Estimates, from a fitted model

Columns: ML-estimated band gap [eV]; ML-estimated incompressibility [GPa]; ML-estimated formation enthalpy [eV/atom]; ML-estimated tensile modulus [GPa]; ML-estimated Debye temperature θ_D [kelvins]
ZnMnSeO: 2.5 74 -1.3 72 280
Y0.33Ca0.67MnO3: 1.5 188 -2.7 240 620
Ag2In3SbS8: 1.6 53 -0.50 54 220
CuGaNd3S7: 2.4 69 -1.8 90 290
Ta2Pb3S2I2O17: 3.7 50 -1.7 67 250
Al0.04Ga0.96P: 2.3 86 -0.53 130 440
MgBi2Se4: 0.59 44.6 -0.61 53 190
hexagonal CrSr3O3 (P6_3/m): 1.5 75 -2.5 100 340
Na5SbO4: 3.2 39.2 -1.6 55 350
Mg0.9Eu0.1ZrO3: 4.2 167 -3.5 240 620
Ga3TeP2H6I11: 2.3 11.5 -0.37 15 130
Cs2Au(ClO3)5: 3.3 13.6 -0.41 18 170
BaTe0.96Ca0.04: 3.2 33.0 -2.0 46 170
TlGa5S8: 3.0 37.9 -0.9 54 260
Sn0.38Al0.62O2: 4.9 211 -2.6 290 670
antimony sulfochloride: 2.3 24.3 -0.62 32 190
Cu0.92Zn0.08SeO3: 2.7 48.4 -0.9 70 330
Nb2S5: 0.9 46.4 -1.0 73 290
Bi3DyMoO9: 2.6 74 -2.0 100 280
monoclinic Ag2Cd(TiSe3)2 (Cc): 0.56 56 -0.80 50 190
KNbTe2O7: 3.7 38.3 -1.9 67 290
H2C4IN2Cl: 2.7 10.6 0.18 15 190
Cs2Ca4ZnGe5S16: 3.2 31.0 -1.2 41 250
Ag0.96Li0.04BiSeS: 0.67 57 -0.30 47 180
Ge0.9Ti0.1O2: 4.3 107 -2.0 150 520
Ba0.98Bi2S0.148Se0.592Te1.22: 0.34 35.3 -0.9 45 150
Ag2SF2(SeO3)2: 3.6 33.3 -1.1 29 200
Cu2BaSn0.33Ge0.67S4: 2.3 61 -1.0 71 290
Sm2TaSiAgO8: 3.7 134 -3.1 160 390
CuIn0.78Ga0.22S2: 1.6 72 -0.64 74 290
KGe0.92V0.08NO: 3.1 70 -1.2 90 400
Mn6Se5O16: 4.3 72 -1.5 77 360